Estimates from a network trained on simulations for real and hypothetical materials (not first-principles results).

When the (010) monoclinic Ba₂VO(PO₄)₂ surface (Cc, No. 9) (from the bulk band edges) is calculated with ML-r2SCAN+U, the ionization potential is 5.44 eV.
When the (0001) hexagonal tetraarsenic hexoxide surface (P6₃/mmc, No. 194) (from the bulk band edges) is calculated with ML-r2SCAN+rVV10, the ionization potential is 6.09 eV.
We ran ML-r²SCAN on the (112) triclinic Li₃CdSbO₅ surface (P1̄, No. 2) (from the bulk band edges) and found that its ionization potential is 6.41 eV.
We ran ML-HSE06 on the (101) xenotime-type holmium orthoarsenate surface (from the bulk band edges) (remark: 4f levels left out) and found that its ionization potential is 7.06 eV.
We ran ML-HSE06 on the (001) monoclinic Ca₂SrSnSe₄ surface (P2/m, No. 10) (from the bulk band edges) and found that its ionization potential is 4.11 eV.
When the (011) surface of CuAs2O6 (P-1) (from the bulk band edges) is calculated with ML-r²SCAN, the ionization potential is 8.04 eV.
We ran ML-r²SCAN on the (011̄1) trigonal NaTi₂N₃ surface (P3̄m1, No. 164) (from the bulk band edges) and found that its ionization potential is 3.98 eV.
When the (001) orthorhombic BiInTe surface (Pnma, No. 62) (from the bulk band edges) is calculated with ML-r2SCAN+rVV10, the ionization potential is 5.09 eV.
When the (100) monoclinic BaAg₂F₈ surface (C2, No. 5) (from the bulk band edges) is calculated with ML-r²SCAN, the ionization potential is 9.12 eV.
When the (210) orthorhombic Ca₃AlSb₃ surface (Pnma, No. 62) (from the bulk band edges) is calculated with ML-HSE06, the ionization potential is 3.89 eV.
When the (010) orthorhombic LaV₃O₉ surface (Pnma, No. 62) (from the bulk band edges) is calculated with ML-HSE06, the ionization potential is 8.92 eV.
We ran ML-r²SCAN on the (311̄) monoclinic Ba₂Sn₃O₈ surface (C2/m, No. 12) (from the bulk band edges) and found that its ionization potential is 6.23 eV.
We ran ML-r2SCAN+rVV10 on the (010) orthorhombic molybdenum(VI) oxide surface (Ama2, No. 40) (from the bulk band edges) and found that its ionization potential is 8.59 eV.
When the (201) surface of BaIn2Sb2 (Pnma) (from the bulk band edges) is calculated with ML-r2SCAN+rVV10, the ionization potential is 3.81 eV.
When the (010) surface of C8H8NiN4O2S2 (P21/c) (from the bulk band edges) is calculated with ML-r2SCAN+rVV10, the ionization potential is 5.29 eV.
When the (110) monoclinic CeAgVO₅ surface (C2/c, No. 15) (from the bulk band edges) is calculated with ML-r²SCAN, the ionization potential is 6.51 eV.
We ran ML-HSE06 on the (011) monoclinic RbNbS₅ surface (P2₁/c, No. 14) (from the bulk band edges) and found that its ionization potential is 4.84 eV.
When the (112̄0) hexagonal NGO surface (P6₃cm, No. 185) (from the bulk band edges) is calculated with ML-HSE06 (remark: 4f levels left out), the ionization potential is 6.77 eV.
We ran ML-r²SCAN on the (021) surface of ZnPdPt2O6 (Cmmm) (from the bulk band edges) and found that its ionization potential is 5.95 eV.
When the (01-15) surface of LuThO3F (R-3m) (from the bulk band edges) is calculated with ML-r²SCAN, the ionization potential is 6.17 eV.
We ran ML-r²SCAN on the (001) surface of Ba4Bi2O9 (P21/c) (from the bulk band edges) and found that its ionization potential is 4.20 eV.
When the (110) tetragonal Ra₂Y₉Ga₁₅Si₄O₄₆ surface (I4/mcm, No. 140) (from the bulk band edges) is calculated with ML-HSE06, the ionization potential is 7.30 eV.
We ran ML-HSE06 on the (001) monoclinic FrMg₄Bi₂Sb surface (Pm, No. 6) (from the bulk band edges) and found that its ionization potential is 2.60 eV.
We ran ML-HSE06 on the (010) surface of Ba2MnZrS5 (Cmc21) (from the bulk band edges) and found that its ionization potential is 6.53 eV.
We ran ML-r²SCAN on the (001) orthorhombic magnesium dichloride surface (Pbcn, No. 60) (from the bulk band edges) and found that its ionization potential is 8.57 eV.
We ran ML-HSE06 on the (100) face of triclinic Ni₃Mo₂O₈(SO₃) (P1̄, No. 2) (from the bulk band edges) and found that its ionization potential is 7.60 eV.
We ran ML-r²SCAN on the (110) surface of HfGe2O6 (C2/c) (from the bulk band edges) and found that its ionization potential is 7.92 eV.
We ran ML-r²SCAN on the (100) orthorhombic ZnAu₂(SO₄)₄ surface (Pba2, No. 32) (from the bulk band edges) and found that its ionization potential is 9.08 eV.
When the (100) triclinic Ca₂BaAl₂Mn₃O₁₂ surface (P1̄, No. 2) (from the bulk band edges) is calculated with ML-HSE06, the ionization potential is 6.80 eV.
We ran ML-HSE06 on the (010) monoclinic In₂S₅ surface (P2₁/c, No. 14) (from the bulk band edges) and found that its ionization potential is 6.38 eV.
We ran ML-HSE06 on the (110) surface of Cs2P3 (Fmmm) (from the bulk band edges) and found that its ionization potential is 2.85 eV.
We ran ML-HSE06 on the (100) orthorhombic lithium thioantimonate surface (Pmn2₁, No. 31) (from the bulk band edges) and found that its ionization potential is 6.78 eV.